{"formula": "SrSbMn₂O₆", "sg": "I4mm", "xc": "ML-r²SCAN+U", "formation energy with spin-orbit coupling [eV/atom]": -2.16}
{"formula": "Ba2Au3Sn4Si", "sg": "P-4m2", "xc": "ML-r²SCAN", "formation energy with spin-orbit coupling [eV/atom]": -0.54}